Estimated by a model fitted to DFT

estimated DFT-HSE06 gives a silver–aluminum defect pair (AgSi–AlSi) in alpha-quartz silicon(IV) oxide (remark: shallow levels aren't counted) a (2-/3-) charge transition level above the VBM of 4.31 eV.

ML-estimated DFT-HSE06 gives Mn on Zr's site next to Zr on O's site in monoclinic ZrO2 (space group P21/c) (remark: shallow levels aren't counted) a (+/0) charge transition level above the VBM of 3.53 eV.

ML-DFT-HSE06 predicts that a hafnium–phosphorus defect pair (HfSi–PN) in β-trisilicon tetranitride (space group P63/m) (remark: shallow levels aren't counted) has a (0/-) charge transition level above the VBM of 4.27 eV.

estimated DFT-HSE06 gives Fe on Al's site next to Sn on Al's site in wurtzite AlN (space group P63mc) (remark: shallow levels aren't counted) a (0/2-) charge transition level above the VBM of 4.9 eV.

ML-DFT-HSE06 gives a fluorine–fluorine defect pair (FAs–FAs) in gallium monoarsenide (GaAs) (remark: shallow levels aren't counted) a (2+/0) charge transition level above the VBM of 0.65 eV.

ML-predicted DFT-HSE06 predicts that a fluorine–sodium defect pair (F_N–Na_i) in gallium mononitride (GaN) (remark: shallow levels aren't counted) has a (3+/+) charge transition level above the VBM of 1.96 eV.

ML-predicted DFT-HSE06 predicts that a selenium–sodium defect pair (Se_N–Na_i) in hexagonal boron nitride (remark: shallow levels aren't counted) has a (2+/0) charge transition level above the VBM of 3.27 eV.

ML-predicted DFT-HSE06 predicts that a copper–oxygen defect pair (Cu_i–O_i) in baddeleyite-type hafnium(IV) oxide (remark: shallow levels aren't counted) has a (3+/2+) charge transition level above the VBM of 0.64 eV.

ML-estimated DFT-HSE06 predicts that La on W's site next to Ti on W's site in 2H-WS2 (space group P63/mmc) (remark: shallow levels aren't counted) has a (-/2-) charge transition level above the VBM of 1.11 eV.

ML-DFT-HSE06 predicts that a niobium–vacancy defect pair (NbHf–VSi) in hafnon (hafnium(IV) silicate) (remark: shallow levels aren't counted) has a (3-/4-) charge transition level above the VBM of 5.45 eV.

surrogate DFT-HSE06 gives C on Si's site next to I on C's site in 3C-SiC (space group F-43m) (remark: shallow levels aren't counted) a (3+/2+) charge transition level above the VBM of 0.96 eV.

surrogate DFT-HSE06 predicts that Mg on Hf's site next to Ti on Zr's site in HfZrO4 (space group Pc) (an ordered alloy) (remark: shallow levels aren't counted) has a (+/0) charge transition level above the VBM of 0.77 eV.

surrogate DFT-HSE06 gives a nitrogen–vacancy defect pair (NO–VSi) in orthorhombic disilicon dinitride oxide (Si2N2O) (space group Cmc21) (remark: shallow levels aren't counted) a (4-/5-) charge transition level above the VBM of 5.34 eV.

estimated DFT-HSE06 predicts that a nitrogen–niobium defect pair (NO–NbGa) in monoclinic gallium sesquioxide (remark: shallow levels aren't counted) has a (+/0) charge transition level above the VBM of 3.57 eV.

ML-DFT-HSE06 predicts that Hf on Ge's site next to interstitial Cl in alpha-quartz GeO2 (space group P3121) (remark: shallow levels aren't counted) has a (+/0) charge transition level above the VBM of 3.33 eV.

ML-estimated DFT-HSE06 gives an iron–hafnium defect pair (FeAl–HfAl) in α-aluminum(III) oxide (space group R-3c) (remark: shallow levels aren't counted) a (-/2-) charge transition level above the VBM of 7.43 eV.